Mn7AlV6Cr28 (space group P4/mmm) | ML-r2SCAN meta-GGA | lowest plasmon frequency 13.9 eV
Ag6InGa8 (space group R-3) | ML-r2SCAN meta-GGA | lowest plasmon frequency 11.8 eV
Na2Tl3F10 (space group Immm) | ML-r2SCAN meta-GGA | lowest plasmon frequency 1.1 eV
Ba2Li4SnGe3 (space group P4/mmm) | ML-r2SCAN meta-GGA | lowest plasmon frequency 11.5 eV